Surrogate-model predictions

Task: estimate the ML-estimated r2SCAN+rVV10 result for tetragonal FePt(100) deposited on C15 ZrW₂(100).
Answer: work of separation 5.08 J/m2

Task: estimate the ML-estimated r2SCAN+rVV10 result for Fm-3m Pt(100) on Pm-3m YPd3(100).
Answer: work of separation 4.89 J/m2

Q: What does ML-estimated r2SCAN+rVV10 give for B2 TiRe(111) deposited on fcc Cu(110)?
A: The work of separation is 4.09 J/m2.

Q: What does ML-estimated r2SCAN+rVV10 give for hexagonal MnSb(101̄0) deposited on B2 VTc(111)?
A: The work of separation is 3.16 J/m2.

Task: estimate the ML-estimated r2SCAN+rVV10 result for orthorhombic Nb₃B₄(001) deposited on tetragonal PdS(110) (remark: this method failed a lab check: work of separation).
Answer: work of separation 2.9 J/m2

Q: What does ML-estimated r2SCAN+rVV10 give for tetragonal Hf₂Si(001) deposited on cubic PbS(100) (remark: this method failed a lab check: work of separation)?
A: The work of separation is 2.93 J/m2.

Q: What does ML-estimated r2SCAN+rVV10 give for La(111)/HfO₂(001) (tetragonal zirconia structure) (remark: this method failed a lab check: a work of adhesion's change between two substrates)?
A: The work of separation is 1.83 J/m2.

Task: estimate the ML-estimated r2SCAN+rVV10 result for B2 ErMg(110) deposited on rhombohedral RbTbSe₂(101̄4) (remark: this method failed a lab check: work of separation).
Answer: work of separation 1.11 J/m2

Q: What does ML-estimated r2SCAN+rVV10 give for rhombohedral LiPb(101̄1) deposited on tetragonal ZrH₂(112)?
A: The work of separation is 1.56 J/m2.

Q: What does ML-estimated r2SCAN+rVV10 give for α2-Ti₃Al(0001) deposited on fcc Pt(100)?
A: The work of separation is 6.22 J/m2.

Task: estimate the ML-estimated r2SCAN+rVV10 result for Ir(001)/Ti-terminated Ti₂AlN(0001) (211 MAX structure) (remark: this method has passed no lab check, and failed one on pairs that react).
Answer: work of separation 7.34 J/m2

Task: estimate the ML-estimated r2SCAN+rVV10 result for cubic Nb₃Al₂C(100) deposited on cubic KCl(100) (remark: this method failed a lab check: work of separation).
Answer: work of separation 0.59 J/m2

Task: estimate the ML-estimated r2SCAN+rVV10 result for rhombohedral KSmS₂(101̄1) deposited on rock-salt MgO(100).
Answer: work of separation 0.27 J/m2

Task: estimate the ML-estimated r2SCAN+rVV10 result for orthorhombic PtGe(001) deposited on tetragonal Mn₂Au(001).
Answer: work of separation 2.83 J/m2

Q: What does ML-estimated r2SCAN+rVV10 give for cubic SrTl(110) deposited on rock-salt LiF(100) (remark: this method failed a lab check: work of separation)?
A: The work of separation is 0.46 J/m2.

Q: What does ML-estimated r2SCAN+rVV10 give for cubic DyH₂(110) deposited on trigonal Rb₂PtC₂(112̄0) (remark: this method failed a lab check: work of separation)?
A: The work of separation is 0.86 J/m2.